Estimated by a model fitted to DFT

Compound & Symmetry & System & Functional & Result \\
\hline
α-Ge & - & C–Te defect pair (C$_{Ge}$–Te$_{Ge}$) & surrogate HSE & binding energy ((C$_{Ge}$-Te$_{Ge}$)$^{0}$ formed from C$_{Ge}^{0}$ + Te$_{Ge}^{+2}$ + 2 e⁻, positive means attraction) 0.42 eV \\
HfO$_2$ & Pca2$_1$ & Fe–Y defect pair (Fe$_{Hf}$–Y$_{Hf}$) & surrogate HSE & binding energy ((Fe$_{Hf}$-Y$_{Hf}$)$^{+2}$ formed from Fe$_{Hf}^{+1}$ + Y$_{Hf}^{+1}$, positive means attraction) 0.24 eV \\
wurtzite GaN & P63mc & F on N's site next to Ga on N's site & ML-estimated HSE & binding energy (neutral defects, positive means attraction) 2.08 eV \\
bixbyite In$_2$O$_3$ & - & substitutional Ge impurity at the In site neighboring an interstitial vanadium atom & surrogate HSE & binding energy (n-type limit, E$_F$ = E$_c$, positive means attraction) 0.1 eV \\
wurtzite ZnO & P6$_3$mc & Cl–Hf defect pair (Cl$_{O}$–Hf$_{Zn}$) & ML-estimated HSE & binding energy (p-type limit, E$_F$ = E$_v$, positive means attraction) -1.31 eV \\
beta-Si$_3$N$_4$ & P6$_3$/m & Se–vacancy defect pair (Se$_{N}$–Vac$_{N}$) & estimated HSE & binding energy ((Se$_{N}$-Vac$_{N}$)$^{0}$ formed from Se$_{N}^{+1}$ + Vac$_{N}^{-1}$, positive means attraction) 1.63 eV \\
4H-SiC & - & Al–Re defect pair (Al$_{Si}$–Re$_{Si}$) & ML-predicted HSE & binding energy (p-type limit, E$_F$ = E$_v$, positive means attraction) 1.07 eV \\
rutile SnO2 & P42/mnm & Be on Sn's site next to Na on Sn's site & surrogate HSE & binding energy ((Be$_{Sn}$-Na$_{Sn}$)$^{-1}$ formed from Be$_{Sn}^{0}$ + Na$_{Sn}^{-1}$, positive means attraction) 1.93 eV \\